ML-HSE06 with spin-orbit coupling where it matters, averaged at 300 K, over all directions predicts that AgAl3As2Se2 (No. 115) has a mean hole mass in HSE06 of 0.91 mₑ. ML-r2SCAN meta-GGA predicts that HfZnGe (No. 194) has a shear modulus of 63 GPa. ML-r2SCAN meta-GGA gives amorphous Cu86Pb14 oxynitride with 47% N (remark: a learned potential made the glass) a static dielectric constant of 16.6. ML-r2SCAN meta-GGA gives La2NiSiN (No. 11) a bulk modulus of 83 GPa. ML-r2SCAN+rVV10 predicts that CaSc2O4(001) with a SrTl(110) overlayer (remark: this method failed a lab check) has a work of separation of 1.01 J/m². ML-r2SCAN meta-GGA predicts that Hf2Nb4C3P3 (No. 15) has a shear modulus of 144 GPa. ML-r2SCAN+rVV10 with HSE06 band edges predicts that a TaS2(0001) contact on CdCl2(0001) (remark: this method failed a lab check) has an electron barrier of 2.14 eV. ML-r2SCAN meta-GGA gives Sr2Nb2O5N (No. 123) a bulk modulus of 190 GPa. ML-r2SCAN meta-GGA gives Sc3AlB4 (Pmmm) (remark: without LO-TO splitting) a highest zone-center phonon frequency of 788 cm-1. ML-r2SCAN meta-GGA predicts that MoPd7Pt4 (No. 2) has a formation energy of -0.10 eV/atom. ML-r2SCAN meta-GGA gives NiYSn4 (No. 14) a formation energy of -0.33 eV/atom. ML-r2SCAN+D4 predicts that As4Se5 (1 0 0) (No. 33) has an ionization energy of 5.47 eV.